Calculated results with some random noise added

approximate HSE06 run on 2H-molybdenum disulphide, complex formed by substitutional Nb on the Mo site and substitutional P on the S site finished: charge-state transition level (-1/0) referenced to the VBM = 0.01 eV
approximate r2SCAN run on zircon-type ZrSiO4, interstitial Ru diffusion, 1+ charge state, unpaired electrons: 1 (remark: If the spin changes on the way, to 3 unpaired electrons, the barrier in r2SCAN could be as low as 1.00 eV; If the spin changes on the way, to 3 unpaired electrons, the barrier in HSE06 could be as low as 1.02 eV) finished: migration energy along at least the [0 0 1] direction = 0.6 eV
approximate HSE06 run on zinc-blende SiGe in F-43m, P on Si's site next to interstitial O, an ordered alloy (remark: P_Si–O_i(+1) can rearrange into a lower defect; P_Si(+1) can rearrange into a lower defect) finished: complex binding energy (energy released on pairing) for P_Si^{+1} + O_i^{0} ⇌ (P_Si-O_i)^{+1} = 0.19 eV
approximate r2SCAN run on zincblende boron nitride, interstitial In diffusion, 1+ charge state finished: 3D migration energy barrier Em = 5.97 eV
approximate HSE06 run on monoclinic zirconium dioxide, complex formed by substitutional Ge on the Zr site and substitutional Ta on the Zr site finished: complex binding energy (energy released on pairing) for neutral pair from neutral constituents = 0.88 eV
approximate HSE06 run on α-aluminum oxide in R-3c, no. 167, complex formed by substitutional Ge on the Al site and substitutional Ti on the Al site (remark: some electrons of Ge_Al(-3) may be the host's own) finished: complex binding energy (energy released on pairing) for Ge_Al^{-3} + Ti_Al^{-1} ⇌ (Ge_Al-Ti_Al)^{-4} = -0.13 eV
approximate HSE06 run on wurtzite gallium(III) nitride, complex formed by substitutional B on the Ga site and substitutional Fe on the Ga site finished: complex binding energy (energy released on pairing) for Fermi energy at mid-gap = -0.19 eV
approximate HSE06 run on anatase titania, interstitial As diffusion, 5+ charge state finished: 3D migration energy barrier Em = 2.27 eV
approximate HSE06 run on ferroelectric orthorhombic hafnia, complex formed by substitutional Si on the Hf site and substitutional Sr on the Hf site (remark: some electrons of Si_Hf–Sr_Hf(-4) may be the host's own) finished: charge-state transition level (-4/-2) under the CBM = 0.79 eV
approximate HSE06 run on bixbyite yttria, interstitial Ga diffusion, 1+ charge state finished: 3D migration energy barrier Em = 0.43 eV
approximate HSE06 run on 4H-SiC in P63mc, P on C's site next to interstitial F finished: complex binding energy (energy released on pairing) for P_C^{+1} + F_i^{-1} ⇌ (P_C-F_i)^{0} = 0.71 eV
approximate r2SCAN run on orthorhombic yttrium trifluoride, interstitial Pd diffusion, neutral charge state finished: barrier to migration in the [0 1 0] direction = 0.28 eV
approximate HSE06 run on HZO in Pc, no. 7, substitutional Ga on the Hf site, atomically ordered alloy (remark: some electrons of Ga_Hf(-3) may be the host's own; the host may rearrange around Ga_Hf(-3)) finished: charge-state transition level (-3/-1) referenced to the VBM = 5.52 eV
approximate HSE06 run on bixbyite indium(III) oxide, interstitial Fe diffusion, 2+ charge state, unpaired electrons: 4 finished: 3D migration energy barrier Em = 0.66 eV
approximate HSE06 run on wurtzite aluminum nitride, complex formed by substitutional Zr on the Al site and an Al monovacancy finished: charge-state transition level (0/+1) under the CBM = 4.37 eV
approximate HSE06 run on diamond (carbon), complex formed by a N substitutional and the H interstitial finished: complex binding energy (energy released on pairing) for neutral pair from neutral constituents = 4.06 eV
approximate HSE06 run on zincblende zinc(II) selenide, interstitial Ru diffusion, 2+ charge state (remark: The program warned of excitonic_instability at the lowest form or on the highest hop, so an electronic state may not be the lowest; At the highest saddle the closed shell isn't the lowest electronic state; If the spin changes on the way, to 2 unpaired electrons, the barrier in r2SCAN in the smaller cell could be as low as 1.50 eV; If the spin changes on the way, to 4 unpaired electrons, the barrier in r2SCAN could be as low as 1.34 eV) finished: 3D migration energy barrier Em = 2.52 eV
approximate HSE06 run on β-gallium(III) oxide in C2/m, no. 12, complex formed by substitutional In on the Ga site and an O monovacancy finished: complex binding energy (energy released on pairing) for Fermi level at the host's own trapped hole's level = 0.37 eV
approximate HSE06 run on tetragonal stannous oxide, vacancy-mediated C diffusion on the O sublattice, neutral charge state finished: migration barrier in the (0 0 1) plane = 1.03 eV
approximate HSE06 run on β-silicon nitride, complex formed by the O interstitial and the O interstitial (remark: O_i–O_i(-4) may not be converged; O_i–O_i can rearrange into a lower defect; the host may rearrange around O_i(-2)) finished: complex binding energy (energy released on pairing) for Fermi energy at the conduction band edge = -1.45 eV
approximate HSE06 run on diamond cubic silicon in Fd-3m, no. 227, complex formed by an Au substitutional and a Sb substitutional finished: complex binding energy (energy released on pairing) for Au_Si^{-1} + Sb_Si^{+1} + e⁻ ⇌ (Au_Si-Sb_Si)^{-1} = 1.01 eV
approximate HSE06 run on diamond-cubic germanium in Fd-3m, no. 227, complex formed by a Ga substitutional and the Li interstitial finished: complex binding energy (energy released on pairing) for neutral pair from neutral constituents = 1.01 eV
approximate HSE06 run on IGZO in P2/m, no. 10, complex formed by Ga on the Zn site and the H interstitial, atomically ordered alloy finished: complex binding energy (energy released on pairing) for Ga_Zn^{+1} + H_i^{+1} ⇌ (Ga_Zn-H_i)^{+2} = -0.24 eV
approximate r2SCAN run on rutile germania, vacancy-mediated F diffusion on the O sublattice, 3+ charge state (remark: The guest and the vacancy have formal charges of one sign, so they may repel, and be kept together only by the definition) finished: barrier to migration in the [0 0 1] direction = 1.32 eV
approximate HSE06 run on rocksalt magnesia, magnesium divacancy (remark: the host may rearrange around v_Mg–v_Mg(+1); a lower state of v_Mg–v_Mg(+1) may be missing; v_Mg–v_Mg(0) can rearrange into a lower defect; the host may rearrange around v_Mg–v_Mg(0)) finished: charge-state transition level (0/+1) under the CBM = 5.86 eV
approximate HSE06 run on zinc-blende CdTe in F-43m, Ag on Cd's site next to a vacancy of Cd (remark: Ag_Cd–v_Cd can rearrange into a lower defect) finished: complex binding energy (energy released on pairing) for Ag_Cd^{-1} + V_Cd^{-1} ⇌ (Ag_Cd-V_Cd)^{-2} = -0.26 eV
approximate HSE06 run on HfSiO4 in I41/amd, F on O's site next to F on O's site (remark: the host may rearrange around F_O–F_O(-2); some electrons of F_O–F_O(-4) may be the host's own) finished: charge-state transition level (-4/-2) under the CBM = 0.68 eV
approximate HSE06 run on 2H-tungsten disulphide, complex formed by substitutional Re on the W site and a W monovacancy (remark: Re_W–v_W(-3) may not be converged; the donor level of Re_W is probably too deep; v_W(-3) may not be converged) finished: complex binding energy (energy released on pairing) for Re_W^{0} + V_W^{-3} ⇌ (Re_W-V_W)^{-3} = 1.14 eV
approximate HSE06 run on zincblende aluminum arsenide, complex formed by substitutional Si on the Al site and an As monovacancy (remark: Si_Al–v_As can rearrange into a lower defect) finished: charge-state transition level (-1/0) referenced to the VBM = 1.48 eV
approximate HSE06 run on 3C-gallium(III) phosphide, complex formed by substitutional S on the P site and substitutional S on the P site (remark: the host may rearrange around S_P–S_P(0)) finished: complex binding energy (energy released on pairing) for neutral pair from neutral constituents = 0.61 eV
approximate HSE06 run on zincblende gallium(III) arsenide in F-43m, no. 216, complex formed by substitutional S on the As site and substitutional Zn on the Ga site finished: complex binding energy (energy released on pairing) for S_As^{+1} + Zn_Ga^{-1} ⇌ (S_As-Zn_Ga)^{0} = 0.79 eV
approximate HSE06 run on α-quartz silicon dioxide in P3221, no. 154, complex formed by substitutional N on the O site and substitutional Sn on the Si site finished: complex binding energy (energy released on pairing) for N_O^{0} + Sn_Si^{0} ⇌ (N_O-Sn_Si)^{0} = 0.52 eV